Machine-learning estimates for known or invented materials (not first-principles results)

compound & symmetry & case & method & energy to exchange two nearby atoms [eV] \\
\hline
PmP$_2$O$_6$Br & C2/m & P/Pm site exchange, charge: 0 & ML-r2SCAN & 6.18 \\
V$_6$MgCaAs$_8$ & P$\bar{3}$m1 & As/V site exchange, charge: 0 & ML-r2SCAN & 3.80 \\
La$_7$YBMo$_3$ & Pnma & Mo/B site exchange, charge: 0 & ML-r2SCAN & 0.89 \\
Sc$_6$C$_2$Sb$_3$ & I4/mmm & Sb/C site exchange, charge: 0 & ML-r2SCAN & 4.69 \\
Ru$_4$Cu$_3$SrO$_{12}$ & P2$_1$/m & Cu/Ru site exchange, charge: 0 & ML-r2SCAN & 1.24 \\
MgTiO3 & R3c & Ti and Mg on each other's sites, charge: 0 & ML-r2SCAN & 0.99 \\
NbU$_3$Rb$_2$O$_{12}$ & C2/c & Rb/Nb site exchange, charge: 0 & ML-r2SCAN & 4.23 \\
PtIr$_2$Sc$_6$Ca$_3$ & Pm$\bar{3}$n & Ir/Sc site exchange, charge: 0 & ML-r2SCAN & 3.06 \\
Pd$_6$TiCa & P4/mmm & Pd/Ca site exchange, charge: 0 & ML-r2SCAN & 0.88 \\
Nb2Cr3Ga & I4/mmm & Ga and Nb on each other's sites, charge: 0 & ML-r2SCAN & 0.69 \\
VSbO$_4$ & C2/m & Sb/V site exchange, charge: 0 & ML-r²SCAN+rVV10 & 1.13 \\
Rh$_7$CoAl$_{16}$ & Pmna & Al/Rh site exchange, charge: 0 & ML-r2SCAN & 1.59 \\